# Neural-network predictions for possibly hypothetical materials

ML-r²SCAN+rVV10 with HSE06 band edges run on Pr2O2S (0001)/Ca3WO6 (001) junction (remark: 4f levels left out) finished: barrier height for electrons going from Ca3WO6 to Pr2O2S = 0.7 eV
ML-r²SCAN+rVV10 and r²SCAN run on HfCo2Sn5S7 (Pnma) finished: largest ω_LO among the polar modes = 370 1/cm